Surrogate-model predictions

F-43m GaSb(111)A on I4/mcm TlInTe2(100) by ML-r2SCAN+rVV10 → work of separation 0.45 J/m²